# Predictions of a model fitted to DFT for possibly hypothetical materials

compound & symmetry & case & functional & remark & result \\
\hline
film of Bi(0001) on ZrO$_{2}$(210) (polar orthorhombic hafnia type) & - & - & ML-r2SCAN+rVV10 & this method failed a lab check & work of separation W$_{sep}$ 0.48 J m-2 \\
CuSi2N3 & Cmcm & Mg on Cu's site & ML-r2SCAN+rVV10 with HSE06 band edges & further charges may be stable & (0/+) donor level above the valence band 3.08 eV \\
Sc5Sn3 on Si(001), with segregated In & - & - & ML-r2SCAN with HSE06 band edges & this method failed a lab check & φ$_{Bn}$ 0.18 eV \\
K$_{2}$Li$_{2}$PuS$_{4}$ & C2/m & - & ML-r2SCAN and r2SCAN+rVV10 & - & high-frequency dielectric constant 4.74 \\
Pt$_{3}$In/SiGe(001) stack & - & - & ML-r2SCAN with HSE06 band edges & this method failed a lab check & φ$_{Bn}$ 0.82 eV \\
AlP(111)B on a Zr$_{3}$GeO$_{8}$(101) substrate & - & - & ML-r2SCAN+rVV10 with HSE06 band edges & - & VBM of AlP relative to Zr$_{3}$GeO$_{8}$ 2.86 eV \\
film of Ni(001) on B-ended aluminium diboride-structured ScB$_{2}$(11$\bar{2}$1) & - & - & ML-r2SCAN+rVV10 & this method failed a lab check & work of separation W$_{sep}$ 4.89 J m-2 \\
TlBi$_{2}$As$_{2}$ & R$\bar{3}$m & - & ML-r2SCAN & - & E$_{f}$ 0.02 eV atom⁻¹ \\